## Al8As7Sb (F-43m), Sb vacancy
ML-HSE06 results
remark: further charges may be stable
charge-state transition level (1+/0) referenced to the VBM: 1.14 eV

## Sr2(NO3)(OH)3 (P-62m, #189), Sm_Sr
ML-HSE06 results
remark: further charges may be stable; 4f levels left out
charge-state transition level (1+/0) referenced to the VBM: 3.85 eV

## CdSe (F-43m, #216), Li_Cd
ML-DD-RSH-CAM results
remark: further charges may be stable
charge-state transition level (1+/0) referenced to the VBM: 0.12 eV

## Na3Y3HfS8 (R-3m, #166), Nb_Hf
ML-DD-RSH-CAM results
remark: further charges may be stable
charge-state transition level (1+/0) referenced to the VBM: 2.00 eV

## Ag2ZnSiSe4 (Pmn21), Rh on Zn's site
ML-HSE06 results
remark: further charges may be stable
charge-state transition level (1+/0) referenced to the VBM: 0.18 eV

## InPaN2 (R3m, #160), Sn_In
ML-r2SCAN with HSE06 band edges results
remark: further charges may be stable
charge-state transition level (1+/0) referenced to the VBM: 1.41 eV

## orthorhombic Er₂SnO₅ (Cmcm, no. 63), tin-on-erbium antisite defect
ML-HSE06 results
remark: further charges may be stable; 4f levels left out
charge-state transition level (1+/0) referenced to the VBM: 4.07 eV

## ZnBe3P2N6 (I4/mmm, #139), V_N
ML-r2SCAN with HSE06 band edges results
remark: further charges may be stable
charge-state transition level (1+/0) referenced to the VBM: 2.99 eV

## InP (F-43m, #216), C_P
ML-HSE06 results
remark: further charges may be stable
charge-state transition level (1+/0) referenced to the VBM: 0.01 eV

## SrLaMgTaO6 (Pc, #7), Y_Sr
ML-r2SCAN with HSE06 band edges results
remark: further charges may be stable
charge-state transition level (1+/0) referenced to the VBM: 4.94 eV

## 1:2 ordered perovskite Ba3MgNb2O9, Sc_Mg
ML-r2SCAN with HSE06 band edges results
remark: further charges may be stable
charge-state transition level (1+/0) referenced to the VBM: 4.04 eV

## Lu8FeCu3O14 (C2/c), O vacancy
ML-DD-RSH-CAM results
remark: further charges may be stable
charge-state transition level (1+/0) referenced to the VBM: 2.38 eV

## CdInAsS (R3m, #160), F_S
ML-HSE06 results
remark: further charges may be stable
charge-state transition level (1+/0) referenced to the VBM: 0.90 eV

## HgCd3Te4 (P-43m, #215), In_Cd
ML-DD-RSH-CAM results
remark: further charges may be stable
charge-state transition level (1+/0) referenced to the VBM: 1.42 eV

## VCdIn6Se2Cl10 (C2/m, #12), H_i
ML-r2SCAN+rVV10 with HSE06 band edges results
remark: further charges may be stable
charge-state transition level (1+/0) referenced to the VBM: 0.98 eV

## Ba3SrZn2W2O12 (R3m, #160), Ho_Sr
ML-r2SCAN with HSE06 band edges results
remark: further charges may be stable; 4f levels left out
charge-state transition level (1+/0) referenced to the VBM: 3.79 eV

## FeP2 (Pnnm, #58), Se_P
ML-r2SCAN with HSE06 band edges results
remark: further charges may be stable
charge-state transition level (1+/0) referenced to the VBM: 1.36 eV

## ZnGa4As4S (R3m, #160), In_Zn
ML-r2SCAN with HSE06 band edges results
remark: further charges may be stable
charge-state transition level (1+/0) referenced to the VBM: 1.42 eV

## Zn4Se3S (P-43m, #215), S_i
ML-HSE06 results
remark: further charges may be stable
charge-state transition level (1+/0) referenced to the VBM: 0.31 eV

## SrAu2F8 (Pnnm), F vacancy
ML-r2SCAN with HSE06 band edges results
remark: further charges may be stable
charge-state transition level (1+/0) referenced to the VBM: 1.73 eV

## TiSnO4 (Cm), Sb on Sn's site
ML-HSE06 results
remark: further charges may be stable
charge-state transition level (1+/0) referenced to the VBM: 3.13 eV

## Zn2ScTe2N (Cmc21, #36), Tc_Te
ML-HSE06 results
remark: further charges may be stable
charge-state transition level (1+/0) referenced to the VBM: 0.48 eV

## Y2Mo3O12 (Pbcn, #60), H_i
ML-r2SCAN with HSE06 band edges results
remark: further charges may be stable
charge-state transition level (1+/0) referenced to the VBM: 4.18 eV

## orthorhombic CaGe2O5, F_O
ML-HSE06 results
remark: further charges may be stable
charge-state transition level (1+/0) referenced to the VBM: 4.77 eV

## La2Si2O7 (P21/m, #11), Li_i
ML-DD-RSH-CAM results
remark: further charges may be stable
charge-state transition level (1+/0) referenced to the VBM: 7.26 eV

## Al8SbN7 (F-43m, #216), V_Sb
ML-r2SCAN with HSE06 band edges results
remark: further charges may be stable
charge-state transition level (1+/0) referenced to the VBM: 1.47 eV

## Ga2Po3 (Cc, #9), Po_Ga
ML-HSE06 results
remark: further charges may be stable
charge-state transition level (1+/0) referenced to the VBM: 0.24 eV

## BaTi4O9 (Pmmn, #59), Zn_i
ML-HSE06 results
remark: further charges may be stable
charge-state transition level (1+/0) referenced to the VBM: 4.03 eV

## Sr3P4 (Fdd2, #43), Se_P
ML-HSE06 results
remark: further charges may be stable
charge-state transition level (1+/0) referenced to the VBM: 0.61 eV

## Zn3MoN4 (Pmn21, #31), N_Zn
ML-r2SCAN with HSE06 band edges results
remark: further charges may be stable
charge-state transition level (1+/0) referenced to the VBM: 1.40 eV

## Si2(CN2)N2 (Aea2, #41), B_N
ML-r2SCAN with HSE06 band edges results
remark: further charges may be stable
charge-state transition level (1+/0) referenced to the VBM: 1.72 eV

## CsSnSb (Pnma, #62), V_Sb
ML-HSE06 results
remark: further charges may be stable
charge-state transition level (1+/0) referenced to the VBM: 0.78 eV